Surrogate-model predictions

We ran estimated r²SCAN+rVV10 on ZrRh<sub>3</sub> (110) [Pm-3m] on top of ZrGeTe<sub>4</sub> (010) [Cmc2<sub>1</sub>] (remark: this method failed a lab check: work of separation) and found that its W<sub>sep</sub> is 2.26 J/m2. When Pm-3m TiIr3(100) on R-3m NaErS2(10-14) is calculated with estimated r²SCAN+rVV10 (remark: this method failed a lab check: work of separation), the W<sub>sep</sub> is 2.04 J/m2. We ran estimated r²SCAN+rVV10 on Ir<sub>3</sub>Si (101) [I4/mcm] on top of HfW<sub>2</sub> (111) [Fd-3m] and found that its W<sub>sep</sub> is 6.59 J/m2. We ran estimated r²SCAN+rVV10 on AlB<sub>2</sub> (10-12) [P6/mmm] on top of HoHg (110) [Pm-3m] and found that its W<sub>sep</sub> is 2.67 J/m2. When YF<sub>3</sub> (010) [Pnma] on top of Ca<sub>4</sub>As<sub>2</sub>O (001) [I4/mmm] is calculated with estimated r²SCAN+rVV10, the W<sub>sep</sub> is 0.45 J/m2. When Ba<sub>4</sub>Sb<sub>2</sub>O (001) [I4/mmm] on top of GaN (10-10) [P6<sub>3</sub>mc] is calculated with estimated r²SCAN+rVV10, the W<sub>sep</sub> is 1.5 J/m2. We ran estimated r²SCAN+rVV10 on MoO<sub>2</sub> (10-1) [P2<sub>1</sub>/c] on top of Ti<sub>2</sub>O<sub>3</sub> (01-12) [R-3c] and found that its W<sub>sep</sub> is 2.73 J/m2. When Cmmm Nb5B6(010) on Fm-3m CaTe(100) is calculated with estimated r²SCAN+rVV10 (remark: this method failed a lab check: work of separation), the W<sub>sep</sub> is 1.69 J/m2. When Ru (0001) [P6<sub>3</sub>/mmc] on top of TlErS<sub>2</sub> (0001) [R-3m] is calculated with estimated r²SCAN+rVV10 (remark: this method failed a lab check: work of separation), the W<sub>sep</sub> is 0.95 J/m2. When Pm-3m TbHg(100) on Cmce Ga(001) is calculated with estimated r²SCAN+rVV10, the W<sub>sep</sub> is 2.42 J/m2. When VIr<sub>3</sub> (110) [Pm-3m] on top of YF<sub>3</sub> (010) [Pnma] is calculated with estimated r²SCAN+rVV10 (remark: this method failed a lab check: work of separation), the W<sub>sep</sub> is 0.73 J/m2. When Li<sub>2</sub>Se (110) [Fm-3m] on top of Si<sub>2</sub>CN<sub>4</sub> (100) [Aea2] is calculated with estimated r²SCAN+rVV10, the W<sub>sep</sub> is 0.81 J/m2.